- hexagonal PdScSi (space group P-62m, hexagonal): ML-DFT (r2SCAN) (remark: without LO-TO splitting) maximum zone-center phonon frequency (no LO-TO splitting) 361 cm⁻¹
- orthorhombic ScTlO2 (space group Pmmn, orthorhombic): ML-PBEsol+U (remark: without LO-TO splitting) maximum zone-center phonon frequency (no LO-TO splitting) 592 cm⁻¹
- Bi3As (space group Pmmm): ML-r²SCAN+rVV10 (remark: without LO-TO splitting) maximum zone-center phonon frequency (no LO-TO splitting) 152 cm⁻¹
- trigonal FeGaTi2MgBaO8 (space group P3, trigonal): ML-r²SCAN+U (remark: without LO-TO splitting) maximum zone-center phonon frequency (no LO-TO splitting) 729 cm⁻¹
- triclinic HgCu2SiC4 (space group P-1, triclinic): ML-DFT (r2SCAN) (remark: without LO-TO splitting) maximum zone-center phonon frequency (no LO-TO splitting) 1545 cm⁻¹
- ScGaS3 (space group Cmc21): ML-B3LYP (remark: without LO-TO splitting) maximum zone-center phonon frequency (no LO-TO splitting) 398 cm⁻¹
- orthorhombic GaCr4B6 (space group Cmmm, orthorhombic): ML-DFT (r2SCAN) (remark: without LO-TO splitting) maximum zone-center phonon frequency (no LO-TO splitting) 967 cm⁻¹
- In2SnWO8 (space group Cmmm): ML-DFT (r2SCAN) (remark: without LO-TO splitting) maximum zone-center phonon frequency (no LO-TO splitting) 835 cm⁻¹
- monoclinic Co11Ca12Cs3O33 (space group P21, monoclinic): ML-r²SCAN+U (remark: without LO-TO splitting) maximum zone-center phonon frequency (no LO-TO splitting) 742 cm⁻¹
- tetragonal magnesium silicon nitride (space group P41212, tetragonal): ML-DFT (r2SCAN) (remark: without LO-TO splitting) maximum zone-center phonon frequency (no LO-TO splitting) 1003 cm⁻¹
- Ag2BeSnS4 (space group I-42m): ML-DFT (r2SCAN) (remark: without LO-TO splitting) maximum zone-center phonon frequency (no LO-TO splitting) 523 cm⁻¹
- triclinic C10H24CdCl2N4Te2 (space group P-1, triclinic): ML-r²SCAN+rVV10 (remark: without LO-TO splitting) maximum zone-center phonon frequency (no LO-TO splitting) 3408 cm⁻¹
- ErBi2O4Br (space group P4/mmm): ML-DFT (r2SCAN) (remark: without LO-TO splitting) maximum zone-center phonon frequency (no LO-TO splitting) 547 cm⁻¹
- cubic sodium wolframate: ML-r²SCANh (remark: without LO-TO splitting) maximum zone-center phonon frequency (no LO-TO splitting) 959 cm⁻¹
- monoclinic Mg2YLiS4 (space group P2/m, monoclinic): ML-DFT (r2SCAN) (remark: without LO-TO splitting) maximum zone-center phonon frequency (no LO-TO splitting) 356 cm⁻¹
- hexagonal SnAgY (space group P63/mmc, hexagonal): ML-DFT (r2SCAN) (remark: without LO-TO splitting) maximum zone-center phonon frequency (no LO-TO splitting) 178 cm⁻¹
- orthorhombic Rb3Cs6SbAs2Se12 (space group Pnma, orthorhombic): ML-r²SCAN+rVV10 (remark: without LO-TO splitting) maximum zone-center phonon frequency (no LO-TO splitting) 301 cm⁻¹
- Mn3La2Se6 (space group R3): ML-r²SCAN+rVV10 (remark: without LO-TO splitting) maximum zone-center phonon frequency (no LO-TO splitting) 221 cm⁻¹
- tetragonal VCa7P18O54 (space group P42/mnm, tetragonal): ML-r²SCANh (remark: without LO-TO splitting) maximum zone-center phonon frequency (no LO-TO splitting) 1337 cm⁻¹
- cubic Zn3Mg (space group Pm-3m, cubic): ML-DFT (r2SCAN) (remark: without LO-TO splitting) maximum zone-center phonon frequency (no LO-TO splitting) 230 cm⁻¹
- tetragonal Ta3In2Ba6TlO18 (space group I4/m, tetragonal): ML-r²SCAN+U (remark: without LO-TO splitting) maximum zone-center phonon frequency (no LO-TO splitting) 817 cm⁻¹
- triclinic W5Zn2Y2O19 (space group P-1, triclinic): ML-DFT (r2SCAN) (remark: without LO-TO splitting) maximum zone-center phonon frequency (no LO-TO splitting) 931 cm⁻¹
- orthorhombic In4Au2Ba (space group Fddd, orthorhombic): ML-DFT (r2SCAN) (remark: without LO-TO splitting) maximum zone-center phonon frequency (no LO-TO splitting) 152 cm⁻¹
- rhombohedral PdSr4Se3 (space group R-3m, rhombohedral): ML-DFT (r2SCAN) (remark: without LO-TO splitting) maximum zone-center phonon frequency (no LO-TO splitting) 171 cm⁻¹
- monoclinic Y2Cl5 (space group P21/m, monoclinic): ML-r²SCAN+rVV10 (remark: without LO-TO splitting) maximum zone-center phonon frequency (no LO-TO splitting) 295 cm⁻¹
- SrPd3O6 (space group Cmmm): ML-r²SCANh (remark: without LO-TO splitting) maximum zone-center phonon frequency (no LO-TO splitting) 674 cm⁻¹
- BaPr2Co2O7 (space group P42/mnm): ML-DFT (r2SCAN) (remark: without LO-TO splitting) maximum zone-center phonon frequency (no LO-TO splitting) 649 cm⁻¹
- rhombohedral NdCsSe2 (space group R-3m, rhombohedral): ML-r²SCAN+rVV10 (remark: without LO-TO splitting) maximum zone-center phonon frequency (no LO-TO splitting) 173 cm⁻¹
- double perovskite CrSr2SbO6 (space group I4/m, tetragonal): ML-r²SCAN+U (remark: without LO-TO splitting) maximum zone-center phonon frequency (no LO-TO splitting) 780 cm⁻¹
- HNO3 (space group P212121): ML-r²SCAN+rVV10 (remark: without LO-TO splitting) maximum zone-center phonon frequency (no LO-TO splitting) 3227 cm⁻¹
- triclinic Ta2Se9 (space group P-1, triclinic): ML-r²SCAN+rVV10 (remark: without LO-TO splitting) maximum zone-center phonon frequency (no LO-TO splitting) 314 cm⁻¹
- Ca2Sm6Al8O23 (space group P21): ML-DFT (r2SCAN) (remark: without LO-TO splitting) maximum zone-center phonon frequency (no LO-TO splitting) 856 cm⁻¹